Estimated by a model fitted to DFT

compound	method	remark	work of separation per unit area [J/m²]
cubic AlP(110) on a monoclinic ZnSiO3(110) substrate	ML-predicted r2SCAN+rVV10	-	0.86
I4mm BaSrTi2O6(110) [perovskite (100)] on P-4m2 InGaAs2(001) [zincblende (100)]	ML-predicted r2SCAN+rVV10	-	1.36
orthorhombic VB(001) on an orthorhombic SrCaSi(001) substrate	ML-predicted r2SCAN+rVV10	this method failed a lab check: work of separation	1.97
cubic TiW(100) [bcc (100)] on an orthorhombic CoB(001) substrate	ML-predicted r2SCAN+rVV10	-	4.88